Estimated by a model fitted to DFT

LaZn (111) on top of InTe (110)
functional: ML-predicted r2SCAN+rVV10
work of separation per unit area: 2.06 J/m2

Fe₄N (100) on top of NaAlF₄ (010)
functional: ML-predicted r2SCAN+rVV10
remark: this method failed a lab check: work of separation
work of separation per unit area: 0.4 J/m2

Ce (001) on top of Si-terminated CoSi (111)
functional: ML-predicted r2SCAN+rVV10
remark: this method has passed no lab check, and failed one on pairs that react
interface separation energy: 3.78 J/m2

TiH₂ (101) on top of SrAg₅ (0001)
functional: ML-predicted r2SCAN+rVV10
work of separation per unit area: 1.5 J/m2